| formula | method | remark | interfacial work of separation [J/m2] |
|---|---|---|---|
| NdMg₂ (100) (Fd3̄m)/Ti₃Al (0001) (P6₃/mmc) stack | ML-r2SCAN+rVV10 | this method failed a lab check | 2.4 |
| La₂Zr₂O₇ (110) (Fd3̄m)/ThNiSn (110) (F4̄3m) stack | ML-r2SCAN+rVV10 | this method failed a lab check | 1.1 |
| Al₆Ge₅ (101̄1) (R3̄c)/Pd₃P₂S₈ (0001) (P3̄m1) stack | ML-r2SCAN+rVV10 | this method failed a lab check | 0.7 |
| TiTe₂ (0001) (P3̄m1)/BaO (100) (Fm3̄m) stack | ML-r2SCAN+rVV10 | this method failed a lab check | 0.4 |
| TaO₂ (100) (P4₂/mnm)/Cs₂S (100) (Pnma) stack | ML-r2SCAN+rVV10 | this method failed a lab check | 0.4 |
| Ni₃Sn₄ (001) (C2/m)/SiSe₂ (010) (Ibam) stack | ML-r2SCAN+rVV10 | this method failed a lab check | 0.3 |
| SrHCl (101) (P4/nmm)/KZnF₃ (100) (Pm3̄m) stack, fit 2 | ML-r2SCAN+rVV10 | this method failed a lab check | 0.9 |
| Fdd2 Ba3P4(010) on P63mc GaN(11-20), fit 2 | ML-r2SCAN+rVV10 | this method failed a lab check | 0.9 |